Machine-learning estimates, not calculations

| compound | functional | remark | work of separation W_sep [J m⁻²] |
|---|---|---|---|
| hexagonal ZrNi₃(10-10)/B2 TbZn(100) | surrogate r²SCAN+rVV10 | - | 3.6 |
| cubic ErSb(100)/cubic NaF(100) | surrogate r²SCAN+rVV10 | this method failed a lab check: work of separation | 0.4 |